GaPtNaO4 in Imma, no. 74 (300 K) was studied in ML-r2SCAN meta-GGA, where its isotopically pure lattice thermal conductivity equals 20.0 W/(m K).
the PdCoO2–ZnTe (001) interface was studied in ML-r2SCAN meta-GGA, where its interface energy equals -1.52 J/m².
the cubic TiC (100)/tetragonal Ba2OTe (001) interface was studied in ML-r2SCAN+rVV10 (remark: this method failed a lab check), where its work of separation equals 0.52 J/m².
arsenic trioxide (As2O3) in C2, no. 5 was studied in ML-r2SCAN meta-GGA, where its electronic permittivity equals 3.60.
Within ML-r2SCAN meta-GGA, a-SiO2/a-HfO2 (Ge oxide layer, 10.9×10¹⁴ cations cm⁻²) (remark: a learned potential made the glass; this method failed a lab check; the HfO2 is largely crystalline) is found to have a threshold shift of -0.060 V.
Within an ML model of a dielectric-dependent hybrid+SOC, the LaGaxY1−xO3 (x = 0.25)/KTaxNb1−xO3 (x = 0.5) heterojunction, (001) orientation, at the in-plane lattice constant of K0.5Ag0.5TaO3 (remark: this method failed a lab check) is found to have a hole barrier from the first layer into the second of 0.01 eV.
the InAs1−xPx (x = 0.875)/AlAs1−xSbx (x = 0.8125) heterojunction, (001) orientation, at the in-plane lattice constant of InP was studied in ML-HSE06+SOC (remark: this method failed a lab check), where its electron barrier from the first layer into the second equals 0.66 eV.
Fm-3m Pt(100) on F-43m GaP(110), fit 3 was studied in ML-r2SCAN+rVV10 with HSE06 band edges (remark: this method failed a lab check), where its electron barrier equals 1.24 eV.
Mo2KSbS8 in P-1, no. 2 was studied in ML-HSE06 hybrid DFT, where its estimated band gap equals 1.83 eV.
the Co (0001)/ZnF2 (100) interface was studied in ML-r2SCAN+rVV10 with HSE06 band edges, where its electron barrier equals 1.90 eV.
Mg5Sr in P6/mmm, no. 191 was studied in ML-r2SCAN meta-GGA, where its plasma frequency equals 4.87 eV.
Pd4TaY3 in P4/mmm, no. 123 was studied in ML-r2SCAN meta-GGA, where its formation energy equals -0.66 eV/atom.